The following values are all machine-learning estimates of the named functional's results, rather than calculations or measurements. Some random noise has been added.

Estimated best-site segregation energy (interface minus semiconductor interior) for an interstitial Pd atom at the Re (hcp)/SiGe(110) interface (remark: an idealized interface) (surrogate r2SCAN): -1.8 eV.
Turning to substitutional Sn on the Si site next to the Co_Si substitutional defect in SiGe, ordered as zinc blende (the real alloy is random), the surrogate HSE06 association energy (energy released on pairing, with all species neutral) amounts to about 0.2 eV.
If you need the binding energy (drop in energy from two distant neutral defects to one neutral pair) for a single Ru interstitial and substitutional Y on the Ge site side by side in germanium, surrogate HSE06 gives 2.3 eV.
Estimated separation energy per unit area (after relaxation, impurity kept on the side that minimizes the energy) for an interface holding Cr impurities at 1.0e15 cm⁻² between Cu(001) and W2C(111) (ζ-Fe2N structure) (remark: not checked against measurements) (surrogate r2SCAN): 3.3 J/m2.
At the surrogate HSE06 level, the defect-pair binding energy (all species neutral, positive for attraction) for fluorite CaF2 containing an interstitial H atom and the Pt_Ca substitutional defect as nearest neighbours is about 2.1 eV.
